Estimates from a network trained on simulations for possibly hypothetical materials (not calculations)

Ca3Ga2O6 (I4/mmm), calcium vacancy migration, ion charge: 2, path: the easiest by ML-HSE06 on a learned potential's paths → diffusion energy barrier 0.67 eV
Ti3MoGa2(11-1) surface (P1) by ML-r2SCAN → work function Φ 4.01 eV
YScTe3 (Cmcm) by ML-G0W0 with spin-orbit coupling → predicted energy band gap 0.65 eV
non-crystalline gallium-selenium-sulfur (21 at.% Ga, 61 at.% Se and 18 at.% S) by ML-r2SCAN with HSE06's shift (remark: a learned potential made the glass; this method failed a lab check) → predicted Tauc gap energy E_T 1.38 eV
Rh5Mg(111) surface (C2/c) by ML-r2SCAN → surface energy γ 2.15 J/m²
solid solution of vanadium in ruthenium at a temperature of 800 K by ML-r2SCAN → ΔG_seg (bulk → GB) -0.18 eV
amorphous Mo63Si37 oxide by ML-r2SCAN (remark: a learned potential made the glass) → static relative permittivity 8.2
ScNi3 (Pmc21) by ML-r2SCAN → bulk modulus B_0 160 GPa
Y(0001) on NbB(111) (CrB structure) by ML-r2SCAN+rVV10 (remark: this method failed a lab check) → separation work 3.35 J/m²
non-crystalline Si32.2Al1.3O66.4 by ML-r2SCAN+rVV10 (remark: a learned potential made the glass) → energy of formation ΔE_f -2.98 eV/atom
In2Te2S (Cc) by ML-r2SCAN+rVV10 (remark: without LO-TO splitting) → ω_max(Γ) 321 cm^-1
V5Mo2Rh (I4/mmm) by ML-r2SCAN → shear modulus G 98 GPa
Zr4Fe3Ga16 (P4/mmm) by ML-r2SCAN → formation enthalpy -0.36 eV/atom
OsPt3Si4(11-1) surface (Pm) by ML-r2SCAN → surface energy γ 1.77 J/m²
MoO3 (molybdenum trioxide) (P4/nmm), (001) face, from the bulk band edges by ML-HSE06 → ionisation energy 8.57 eV
Hf3Ti2Zn2WN10 (P3m1) by ML-G0W0 with spin-orbit coupling → predicted energy band gap 1.50 eV
WSSe monolayer (S side down)/Ta(110) by ML-r2SCAN+rVV10 → unrelaxed work of adhesion 1.81 J/m²
Ba2SrLa14Ga23Si9 (P42/m), lanthanum vacancy migration, path: the easiest by ML-r2SCAN on a learned potential's paths → diffusion energy barrier 2.03 eV
Al12Te6Bi (R-3m) by ML-r2SCAN → Drude plasma energy ħΩ_p 2.67 eV
CaCe3V3Se4S6 (R3m) by ML-r2SCAN+rVV10 → predicted energy band gap 0.15 eV
RhCaH4 (Cmc21) by ML-r2SCAN → Drude plasma energy ħΩ_p 3.36 eV
Pt3BiCd2O6(010) surface (C2/m) by ML-r2SCAN → surface energy γ 0.86 J/m²
ScZr5(10-10) surface (P-62m) by ML-r2SCAN → surface energy γ 1.80 J/m²
Cd3Ga2Te6(30-1) surface (C2) by ML-r2SCAN+rVV10 → surface energy γ 0.43 J/m²
Li4Ca3AlCdN3 (I4122) by ML-r2SCAN → bulk modulus B_0 54 GPa
Al2CuSi2AgO8 (I-4) by ML-r2SCAN+rVV10 → isotropic average of the lattice thermal conductivity tensor at room temperature without isotopic disorder (phonon Boltzmann equation, r2SCAN meta-GGA) 1.95 W/mK
KBa2Pd (P-3m1) by ML-HSE06 → predicted energy band gap 0.00 eV
amorphous Hf60Ta25Mo15 oxide by ML-r2SCAN+rVV10 (remark: a learned potential made the glass) → density 8.17 g/cm3
CaAm2B4O10(10-2) surface (P21/c), from the bulk band edges by ML-r2SCAN → ionisation energy 4.63 eV
SrVO3/ZnO(10-10) stack by ML-r2SCAN → interfacial energy σ 0.38 J/m²
Cd2TeS (Pna21), (110) surface by ML-r2SCAN+rVV10 → ionisation energy 5.87 eV
bcc chromium, dilute-limit Mn incorporation by ML-r2SCAN → heat of solution with respect to the pure elemental solute 0.26 eV